Predictions of a model fitted to DFT for real and hypothetical materials:

Fm-3m Li2S(110) on Pnma Sb2S3(100)
functional: ML-r²SCAN+rVV10 with HSE06 band edges
valence band step from Sb2S3 to Li2S: -0.34 eV

CsRb3Na2Mo3S12 [P21/c], Rb migration by the vacancy mechanism, charge: 2, path: the easiest
functional: ML-HSE06 on a learned potential's paths
activation energy for migration: 0.65 eV

TaPtAs(100) slab [#62]
functional: ML-DFT (r2SCAN)
workfunction: 4.69 eV

Th3Ta4Ti4N12 [#38]
functional: ML-DFT (r2SCAN)
predicted band gap: 0.00 eV

Al3Cd3Sn2PdO12 [#115]
functional: ML-DD-r²SCANH with spin-orbit coupling
predicted band gap: 2.22 eV

Be5(BO3)3F [Cm], Be migration by the vacancy mechanism, charge: 2, path: the easiest
functional: ML-HSE06 on a learned potential's paths
activation energy for migration: 1.52 eV

Ra2BiSbO6(20-1) slab [#12], from the bulk band edges
functional: ML-hybrid DFT (HSE06)
ionization potential (IP): 3.77 eV

CeZnB5O10 [#14]
functional: ML-hybrid DFT (HSE06)
electronic contribution to the dielectric constant: 3.06

monoclinic Ba3As14(001) deposited on hexagonal AlN(10-10), fit 2
functional: ML-r²SCAN+rVV10
remark: this method failed a lab check
work of separation (WoS): 0.84 J m⁻²

Y5AsP3 [#8]
functional: ML-hybrid DFT (HSE06)
predicted band gap: 0.00 eV

cubic Ge(110)/cubic BaO(100) interface
functional: ML-r²SCAN+rVV10 with HSE06 band edges
valence band step from BaO to Ge: 2.00 eV

a-Al0.47Sr0.4Si0.13O1.365
functional: ML-DFT (r2SCAN)
remark: a learned potential made the glass
E_form: -3.19 eV per atom

CoAl2Si2(401) slab [#12]
functional: ML-DFT (r2SCAN)
surface energy per unit area: 1.22 J m⁻²

Ca3LaS4 [Cmmm]
functional: ML-rev-vdW-DF2
E_f: -2.28 eV per atom

FeSiO3(001) slab [#2], from the bulk band edges
functional: ML-hybrid DFT (HSE06)
ionization potential (IP): 5.79 eV

Ti3Pd electrode on amorphous HfO2
functional: ML-DFT (r2SCAN)
remark: a learned potential made the glass; this method failed a lab check
effective work function (EWF): 3.60 eV

Ba3ZnTa2O9 [#164]
functional: ML-DFT (r2SCAN)
electronic contribution to the dielectric constant: 4.45

Ag3In [Pmmn], neutral Ag vacancy, Ag-rich
functional: ML-DFT (r2SCAN)
formation energy: 0.47 eV

Hf4AlGe [#97]
functional: ML-DFT (r2SCAN)
E_f: -0.53 eV per atom

MnTeSe4 [#11]
functional: ML-r²SCAN+rVV10
remark: without LO-TO splitting
highest Γ-point phonon frequency: 254 cm-1

In0.6875Al0.3125As0.875P0.125/InP on GaAs(001)
functional: ML-HSE06 + spin-orbit coupling
remark: this method failed a lab check
valence band step from InP to In0.6875Al0.3125As0.875P0.125: 0.32 eV

Sb [#166], dilute solid solution of strontium
functional: ML-r²SCAN+rVV10
heat of solution ΔH_sol from the pure element: -1.16 eV

cubic InN, O replacing N
functional: ML-hybrid DFT (HSE06)
remark: further charges may be stable
(0/+) charge transition level above the VBM: 0.50 eV

BeSiSbAs(11-4) slab [#8]
functional: ML-r²SCAN+rVV10
surface energy per unit area: 1.00 J m⁻²

SbNiO3 [P-1], Ni migration by the vacancy mechanism, charge: 2, path: the easiest
functional: ML-r²SCAN on a learned potential's paths
activation energy for migration: 1.89 eV

bcc Tc, dilute solid solution of manganese
functional: ML-DFT (r2SCAN)
heat of solution ΔH_sol from the pure element: -0.21 eV

LiMnIO6 [#149]
functional: ML-DFT (r2SCAN)
total (electronic + ionic) dielectric constant: 11.9

R-3m RbSmS2(10-14) on Fm-3m NaH(100)
functional: ML-r²SCAN+rVV10 with HSE06 band edges
remark: 4f levels left out
valence band step from NaH to RbSmS2: 0.41 eV

Na2Zn2Al7P9 [#44]
functional: ML-r²SCAN+rVV10
E_f: -0.62 eV per atom

ZrIr2 in contact with 6H-SiC(000-1)
functional: ML-DFT (r2SCAN)
interface energy E_int: 1.21 J m⁻²

interface of Al0.5625Ga0.4375Sb with InP0.375Sb0.625 grown on GaSb(110)
functional: ML-HSE06 + spin-orbit coupling
remark: this method failed a lab check
conduction band step from Al0.5625Ga0.4375Sb to InP0.375Sb0.625: -0.79 eV

Y3TlO6(011) slab [#2], from the bulk band edges
functional: ML-DFT (r2SCAN)
ionization potential (IP): 6.11 eV